A fitted model's guesses.

With ML-r2SCAN+rVV10, we obtain for amorphous Te-Sb-S-Ge (22 at.% Sb, 15 at.% S and 11 at.% Ge, balance Te) (remark: a learned potential made the glass) a formation energy of -0.03 eV per atom.

Calculations on a (100)-oriented Ti₃Nb₂GaGe₅ surface in P4̄m2 with ML-RPBE yield a carbon adsorption energy calculated with the RPBE functional of 1.56 eV.

With ML-DFT-HSE06, we obtain for Sr₂RuNbO₆ in P2₁/c an estimated E_gap of 1.03 eV.

Calculations on Li₂Mg₃Cl₈ in C2/m with ML-r2SCAN+rVV10 yield a hole mass of 3.20 m0.

With ML-HSE06 + SOC, we obtain for the ZnTe/CdSe₀.₇₅Te₀.₂₅ heterojunction, (001) orientation, at the in-plane lattice constant of GaAs (remark: this method failed a lab check) an Ev(ZnTe) - Ev(CdSe₀.₇₅Te₀.₂₅) of 0.53 eV.

With ML-HSE06 + SOC, we obtain for the In₀.₈₇₅Ga₀.₁₂₅As/In₀.₆₂₅Al₀.₃₇₅As heterojunction, (110) orientation, at the in-plane lattice constant of In₀.₅₅Ga₀.₄₅As (remark: this method failed a lab check) an Ev(In₀.₈₇₅Ga₀.₁₂₅As) - Ev(In₀.₆₂₅Al₀.₃₇₅As) of 0.29 eV.

With ML-RPBE, we obtain for the (0001) surface of TiMo4Co3 in R-3m a hydrogen adsorption energy calculated with the RPBE functional of -0.61 eV.

With ML-r2SCAN on a learned potential's paths, we obtain for calcium diffusion via vacancies in CaAg₆Ge₂ in P3̄m1 (path: the easiest) an activation barrier for hopping of 1.78 eV.